The (201) surface of tetragonal ordered CaTe₀.₅S₀.₅ [P4̄m2] was studied in ML-r²SCAN, where its surface energy equals 0.46 J/m².
Within ML-HSE06 + SOC, the junction between In₀.₄₃₇₅Al₀.₃₁₂₅Ga₀.₂₅P and InₓGa₁₋ₓP (x = 0.5), coherently strained to (001)-oriented In₀.₂₅Ga₀.₇₅As (remark: this method failed a lab check) is found to have a hole barrier from the first layer into the second of -0.15 eV.
tetragonal Ir₈Sn₅Th₁₀ [I4/mcm] was studied in ML-r²SCAN, where its energy of formation equals -0.92 eV per atom.
Within ML-r²SCAN, the (100) surface of orthorhombic Fe₅Ni₄Pt₅Zn₂ [Cmcm] is found to have a surface energy of 1.98 J/m².
monoclinic Al₂Ni₄Y₃ [C2/m] was studied in ML-r²SCAN, where its energy of formation equals -0.51 eV per atom.
Within ML-r²SCAN, a-W-Pt-Co-B (18 at.% Pt, 12 at.% Co and 5 at.% B, balance W) (remark: a learned potential made the glass) is found to have a formation energy of 0.18 eV/atom.
Within ML-r2SCAN+rVV10, orthorhombic Mg₄₀N₃₂SrZn₇ [Imm2] is found to have a shear modulus of 70 GPa.
the PrB₆ (111) (Pm3̄m)/La₂O₂Te (103) (I4/mmm) interface was studied in ML-r2SCAN+rVV10 with HSE06 band edges (remark: this method failed a lab check; 4f levels left out), where its electron barrier equals 1.38 eV.
Within ML-HSE, the (100) surface of monoclinic O₁₂Os₃Rb₂Ti [C2] (from the bulk band edges) is found to have an ionization potential of 5.71 eV.
CrRh on amorphous Al2O3 was studied in ML-r²SCAN (remark: a learned potential made the glass; this method failed a lab check), where its effective work function equals 4.48 eV.
tetragonal O₂RhZr₄ [I4/mmm] was studied in ML-GGA-PBEsol, where its estimated band gap equals 0.00 eV.
amorphous Fe51B39Ti10 was studied in ML-r²SCAN (remark: a learned potential made the glass), where its formation energy equals -0.13 eV/atom.
Within ML-r2SCAN with HSE06's shift, melt-quenched amorphous Se-Te-S-Zn (24 at.% Te, 17 at.% S and 16 at.% Zn, balance Se) (remark: a learned potential made the glass; this method failed a lab check) is found to have an estimated Tauc gap of 0.96 eV.
Al on Hf's site in Hf3ZrO8 [P-1] was studied in ML-r2SCAN with HSE06 band edges (remark: further charges may be stable), where its transition level above valence band (0/-1) equals 1.05 eV.
monoclinic Ba₂Cu₂NpS₅ [C2/m] was studied in ML-HSE, where its estimated band gap equals 1.50 eV.
Within ML-r2SCAN+rVV10, PtSi (101) (Pnma) on CuAlO₂ (101̄0) (P6₃/mmc), fit 3 (remark: this method failed a lab check) is found to have a work of separation of 1.05 J/m².
Zn dissolved in Ag at 900 K was studied in ML-r²SCAN, where its free energy of segregation to grain boundaries equals -0.15 eV.
Within ML-r²SCAN, an isolated Lu solute atom in cubic In [I4̄3m] is found to have a heat of solution from its element of -0.78 eV.
Within ML-r²SCAN, ZrCoRu2C2 [Aem2] is found to have a shear modulus of 122 GPa.
Within ML-r²SCAN, Nb in Pd at 550 K is found to have a free energy of segregation to grain boundaries of -0.09 eV.
Within ML-HSE, orthorhombic Nd₇O₄Se₈V [Pbam] (remark: 4f levels left out) is found to have an estimated band gap of 2.22 eV.
trigonal Ca₅O₁₅V₄ [P321] was studied in ML-r²SCAN, where its shear modulus equals 33.9 GPa.
Within ML-r2SCAN with HSE06 band edges, the V_O defect in rhombohedral Fe₂O₃ [R3̄m] (remark: further charges may be stable) is found to have a transition level above valence band (0/-1) of 2.48 eV.
The (001) surface of monoclinic HfP₂Se₇ [C2] (from the bulk band edges) was studied in ML-HSE, where its ionization potential equals 6.14 eV.
Within ML-r2SCAN+rVV10, tetragonal ordered Hg₀.₅Zn₀.₅S [I422] is found to have a mean linear thermal expansion at 300 K of 9.3 ppm/K.
amorphous Zn35Ge36H29 at 2.397 g/cm³ was studied in ML-r2SCAN+rVV10 (remark: a learned potential made the glass), where its Young's modulus equals 91 GPa.
Within ML-r²SCAN, tetragonal Ca₂InN₂Rh [P4/m] is found to have an energy of formation of -0.69 eV per atom.
Within ML-r²SCAN, orthorhombic Te₅Y₂Zr [Pnma] (temp. 300 K) is found to have an isotopically pure lattice thermal conductivity of 1.50 W/(m K).
melt-quenched amorphous indium silicon oxide (Si/(In+Si) = 0.41) was studied in ML-r²SCAN (remark: a learned potential made the glass), where its static dielectric constant equals 10.5.
Within ML-GGA-PBEsol, the (011) surface of orthorhombic AlCaY₂ [Immm] is found to have a work function of 2.92 eV.
a crystalline V₃NbC₄ gate electrode on a-HfO₂ was studied in ML-r²SCAN (remark: a learned potential made the glass), where its unrelaxed work of separation equals 1.29 J/m².
Within ML-r²SCAN, rhombohedral As₆O₂₄Ta₃Te [R3] is found to have a hole mass of 8.0 m_e.